Machine-learning estimates, not calculations

Calculations on the first-neighbour pair formed by a single Te atom replacing Ge and the F_Ge substitutional defect in diamond-cubic Ge [Fd-3m] with surrogate HSE06 (remark: shallow levels aren't counted) yield a +1/0 transition level relative to the CBM (downward) of 0.1 eV.
Calculations on a complex of rhenium in place of one gallium atom and a vacancy on the arsenic site in zinc-blende GaAs with ML-estimated HSE06 yield a binding energy at E_F = the conduction band's bottom of 0.96 eV.
With estimated HSE06, we obtain for the F_O-Mg_La complex in rhombohedral LaAlO3 (remark: shallow levels aren't counted) an energy of the +1/0 transition below the conduction band bottom of 5.08 eV.
Calculations on Ga on the Hf sublattice next to the Mn_i defect in Hf0.5Zr0.5O2 in hafnia's polar orthorhombic form, with Hf and Zr in alternate (001) planes with ML-predicted HSE06 yield a binding energy of the complex formed via Ga_Hf(-1) + Mn_i(+1) → Ga_Hf–Mn_i(0) of 0.93 eV.
With surrogate HSE06, we obtain for substitutional N on the S site adjacent to Al occupying one Mo site in 2H-MoS2 [P63/mmc] a binding energy (positive if they attract) (Al_Mo(-2) + N_S(-1) → Al_Mo–N_S(-3)) of -0.59 eV.
Calculations on Be on Si's site next to interstitial Cu in 4H-SiC with surrogate HSE06 yield a binding energy (positive if they attract) (Be_Si(-1) + Cu_i(+1) → Be_Si–Cu_i(0)) of 1.7 eV.
Calculations on Cl on N's site next to Mn on Al's site in wurtzite AlN with ML-estimated HSE06 yield a E_B (neutral) of 3.99 eV.
Calculations on the F_Se-Ti_W pair in 2H-WSe2 with surrogate HSE06 (remark: shallow levels aren't counted) yield a E(0/-1) − E_VBM of 0.26 eV.
Calculations on one Re atom in place of a host Si atom directly beside a single Mg atom replacing Si in α-quartz SiO2 with ML-estimated HSE06 (remark: shallow levels aren't counted) yield a ε(0/-1) above the valence band maximum of 3.39 eV.
Calculations on Sn on Hf's site next to interstitial H in monoclinic HfO2 with ML-HSE06 (remark: shallow levels aren't counted) yield a -1/-3 level, VBM-referenced of 4.81 eV.
With ML-predicted HSE06, we obtain for the nearest-neighbour pair of As at a site normally held by Te and Nb on the Cd sublattice in cubic CdTe a binding energy of the 0 complex of 0.56 eV.
With estimated HSE06, we obtain for interstitial Mn in charge state 0 in InP (zinc-blende) a migration barrier of 0.63 eV.
Calculations on C on Si's site next to interstitial Cu in SiGe, ordered as zinc blende (the real alloy is random) with surrogate HSE06 yield a binding energy evaluated at the conduction band's bottom of 0.51 eV.
Calculations on a complex of a vacancy on the O sublattice and one C atom in place of a host Sn atom at nearest-neighbour separation in litharge-type SnO with surrogate HSE06 yield a neutral binding energy of 0.57 eV.
With ML-predicted HSE06, we obtain for the Cl_i-H_i pair in c-Si a neutral binding energy of 2.15 eV.
Calculations on Ge on B's site next to K on B's site in bulk hexagonal BN with ML-HSE06 yield a neutral complex dissociation energy of 2.92 eV.
With estimated HSE06, we obtain for the nearest-neighbour pair of substitutional Be on the Ga site and a single Be atom replacing Ga in zinc-blende GaP [F-43m] a binding energy, neutral complex from neutral partners of -0.4 eV.
Calculations on Co atom at an interstitial site with charge 0 in α-Al2O3 with ML-estimated HSE06 yield a hopping barrier for long-range diffusion of 1.66 eV.
Calculations on In on Zn's site next to Sr on Zn's site in B4 ZnO with ML-HSE06 yield a complex binding energy for total charge +1 of -0.03 eV.
Calculations on the +1 state of Pd(i) in ZrO2 [P21/c] (monoclinic) with estimated r2SCAN yield a migration energy of 2.71 eV.
With ML-HSE06, we obtain for a nitrogen atom at an interstitial site beside a fluorine interstitial in wurtzite GaN [P63mc] (remark: shallow levels aren't counted) a thermodynamic 0/-1 level above the valence band of 2.5 eV.
Calculations on the Sb_Sc-Ti_Sc pair in cubic Sc2O3 [Ia-3] with ML-estimated HSE06 yield a neutral complex dissociation energy of 0.26 eV.
Calculations on a complex of a Ga atom occupying a N site and Nb replacing a Si atom in sinoite (Si2N2O) with ML-estimated HSE06 yield a binding energy when E_F lies at the valence band's top of -0.01 eV.
With ML-HSE06, we obtain for C on Te's site next to interstitial F in zinc-blende ZnTe a binding energy with the Fermi level at the valence band's top of 0.97 eV.
Calculations on the interstitial Co atom, q = +2 in La2O3 [P-3m1] (hexagonal) with surrogate r2SCAN yield a hopping barrier for long-range diffusion of 1.11 eV.
With ML-predicted HSE06, we obtain for the S-on-O substitution adjacent to the Se-on-O substitution in bixbyite In2O3 [Ia-3] a neutral complex dissociation energy of 0.23 eV.
Calculations on Co_int [+1] in TiO2 (anatase) with ML-predicted r2SCAN yield a migration barrier of 0.83 eV.
Calculations on interstitial N atoms in the 0 charge state in BAs [F-43m] (zinc-blende) with ML-predicted r2SCAN yield a rate-limiting migration barrier of 1.56 eV.
With surrogate HSE06, we obtain for the N_Se-Te_Se pair in zinc-blende ZnSe a neutral complex dissociation energy of 0.25 eV.
With surrogate HSE06, we obtain for Sn on the Ge site paired with an extra, interstitial N atom in rutile GeO2 [P42/mnm] (remark: shallow levels aren't counted) a transition level above valence band (0/-1) of 2.59 eV.
Calculations on the La_Si-Zn_Si pair in beta-Si3N4 with ML-estimated HSE06 (remark: shallow levels aren't counted) yield a (+1/0) level measured from the valence band maximum of 0.49 eV.
With estimated r2SCAN, we obtain for P_Ta + V_Ta complex in Ta (bcc) an energy barrier for diffusion (excluding formation) of 1.1 eV.